ML estimates for real and hypothetical materials (not first-principles results).

ML-r²SCAN+rVV10 with HSE06 band edges predicts that 1L germanium monosulfide in contact with HfSiS (remark: this method failed a lab check) has an electron barrier height of 1.5 eV.
ML-r2SCAN predicts that NiW on top of amorphous zirconia (remark: a learned potential made the glass) has an ideal work of separation with unrelaxed surfaces of 2.6 J m-2.